Surrogate-model predictions:

With ML-r²SCAN+rVV10, we obtain for amorphous Se60La40 oxide (remark: a learned potential made the glass) a mass density (ρ) of 4.97 g/cm3.
With ML-r²SCAN+rVV10, we obtain for amorphous Zn84W10Ge6 oxide (remark: a learned potential made the glass) a mass density (ρ) of 5.82 g/cm3.
With ML-r²SCAN+rVV10, we obtain for amorphous Ge36Si36Se28 (remark: a learned potential made the glass) a mass density (ρ) of 4.09 g/cm3.
Calculations on amorphous Zr62Hf32Co6 oxynitride with 50% N with ML-r²SCAN+rVV10 (remark: a learned potential made the glass) yield a mass density (ρ) of 7.08 g/cm3.